Compound	Symmetry	Case	Method	Remark	Result
hexagonal K$_{3}$Sb(10$\bar{1}$0) contacted by cubic Fe$_{4}$N(110), fit 2	-	-	ML-r2SCAN+rVV10 with HSE06 band edges	this method failed a lab check	E$_{c}$ − E$_{F}$ at the interface -0.1 eV
rhombohedral RbTbO$_{2}$	R$\bar{3}$m, rhombohedral	-	ML-r2SCANh	without LO-TO splitting	highest optical phonon frequency at Γ 478 cm⁻¹
CoSnMo2Pt7	C2/m	-	ML-DFT-r2SCAN	-	predicted band-gap energy 0.0 eV
cubic AsTbS	P2$_{1}$3, cubic	-	ML-GW (G₀W₀@r2SCAN)	4f levels left out	predicted band-gap energy 1.7 eV
orthorhombic K$_{2}$PdS	Cmcm, orthorhombic	-	ML-r2SCANh	-	predicted band-gap energy 1.4 eV
weberite-type Na$_{2}$Te$_{2}$O$_{7}$	-	-	ML-DFT-r2SCAN	without LO-TO splitting	highest optical phonon frequency at Γ 858 cm⁻¹
Pd5Ga	Cmmm	(201) surface	ML-DFT-r2SCAN	-	r²SCAN ΔE$_{ads}$(F) 0.0 eV
(Al$_{2}$O$_{3}$)$_{0.47}$(HfO$_{2}$)$_{0.507}$(Ta$_{2}$O$_{5}$)$_{0.022}$ glass	-	-	ML-r2SCAN+rVV10	a learned potential made the glass	formation energy per atom -3.4 eV/atom
SnCPH$_{3}$O$_{3}$ (2L)	-	-	ML-r2SCAN+rVV10	this method failed a lab check	work of separation W$_{sep}$ 0.21 J m⁻²
orthorhombic In$_{2}$SnS$_{4}$(100)	Pnma, orthorhombic	from the bulk band edges	ML-DFT-r2SCAN	-	ionization potential (IP) 5.6 eV
hexagonal Ti$_{3}$V$_{4}$N$_{8}$(20$\bar{2}$1)	P6$_{3}$/mmc, hexagonal	-	ML-DFT-r2SCAN	-	work function 4.0 eV
Pnma Sr2Si(001) on Fm-3m CsF(100)	-	-	ML-r2SCAN+rVV10 with HSE06 band edges	-	band offset VBM(Sr$_{2}$Si) − VBM(CsF) 6.3 eV
orthorhombic La$_{3}$ZnSi$_{2}$	Pnma, orthorhombic	-	ML-DFT-r2SCAN	-	formation energy from the elements -0.7 eV/atom
hexagonal carbon	P6$_{3}$/mmc, hexagonal	Mo in dilute solid solution	ML-r2SCAN+rVV10	-	solution energy relative to the elemental solute 4.7 eV
fcc elemental rhodium(111)	-	-	an ML model of the study of adsorption in HSE06 (starting from r2SCAN's structures)	-	HSE06 ΔE$_{ads}$(H) -0.7 eV
stack with a mixed oxide of titanium (75%) and europium (25%) between amorphous SiO$_{2}$ and amorphous HfO$_{2}$	-	-	ML-DFT-r2SCAN	a learned potential made the glass; this method failed a lab check; the HfO2 is largely crystalline	ΔV$_{th}$ -0.14 V
tetragonal Sc$_{4}$Te$_{3}$Sn	P4/mmm, tetragonal	-	ML-DFT-r2SCAN	-	Drude plasma energy ħΩ_p 3.5 eV
CrInAgSeS2	P212121	-	ML-DFT-r2SCAN	-	hole effective mass 1.9 m₀
fcc indium metal	-	Zr in dilute solid solution	ML-DFT-r2SCAN	-	solution energy relative to the elemental solute -0.5 eV
rhombohedral Ra$_{4}$SrGa$_{2}$Si$_{4}$O$_{16}$	R3, rhombohedral	-	ML-DFT-r2SCAN	-	ion-clamped dielectric constant (r²SCAN) 3.1
KCuMgTe2	P3m1	(0001) surface	ML-r2SCAN+rVV10	-	ionization potential (IP) 2.0 eV
Pd(001) deposited on BeO(11$\bar{2}$0)	-	-	ML-r2SCAN+rVV10 with HSE06 band edges	-	E$_{c}$ − E$_{F}$ at the interface 5.6 eV
monoclinic zinc pyrovanadate	C2/c, monoclinic	F substitutional on O, in the growth limit that most favours this defect	ML-r2SCAN with HSE06 band edges	further charges may be stable	defect formation energy with E$_{F}$ halfway between the VBM and CBM -0.1 eV
film of rock-salt ThP(100) on trigonal Mg$_{4}$Ta$_{2}$O$_{9}$(0001)	-	-	ML-r2SCAN+rVV10	this method failed a lab check	W$_{sep}$ 1.0 J m⁻²
(La$_{2}$O$_{3}$)$_{0.323}$(Al$_{2}$O$_{3}$)$_{0.252}$(HfO$_{2}$)$_{0.425}$ glass	-	-	ML-DFT-r2SCAN	a learned potential made the glass	total dielectric constant (electronic + ionic) 18
tetragonal Sn$_{2}$O$_{2}$I	I4/mmm, tetragonal	-	ML-r2SCAN+rVV10	-	K$_{0}$ 59 GPa
orthorhombic Ca$_{2}$Cr$_{3}$Bi$_{2}$WO$_{14}$	Pbca, orthorhombic	-	ML-r2SCAN+U	-	effective mass of electrons 4 m₀
Li4CdZnS4	P-42m	-	ML-r2SCAN+rVV10	-	hole effective mass 1.0 m₀
Cu2RuF8	C2/m	-	ML-r2SCAN and HSE06	-	ε$_{inf}$ 2.8
tetragonal ScCuHfS$_{4}$	P4$_{1}$22, tetragonal	neutral S monovacancy, sulfur chemical potential at its upper limit	ML-DFT-r2SCAN	-	formation energy 3.4 eV
Sn(101)–SnSe$_{2}$ monolayer interface	-	-	ML-r2SCAN+rVV10 with HSE06 band edges	this method failed a lab check	E$_{c}$ − E$_{F}$ at the interface 0.0 eV
monoclinic LiIrF$_{5}$	C2/c, monoclinic	-	ML-r2SCAN and HSE06	-	ε$_{inf}$ 2.4